# Estimates from a network trained on simulations for possibly hypothetical materials

ML-r2SCAN+rVV10 with HSE06 band edges run on BaWO₄(101)/Au(111) interface finished: electron barrier = 3.88 eV
ML-r²SCAN run on Mn₆HgF₁₂ (R3̄), (0001) face, from the bulk band edges finished: ionization energy = 5.62 eV
ML-r2SCAN+rVV10 run on YBi₃S₆ (P2₁/m), (001) face finished: ionization energy = 5.88 eV
ML-r2SCAN+rVV10 run on C₃Li₅N₃O₈ (Cmc2₁) finished: electron effective mass = 7.7 electron masses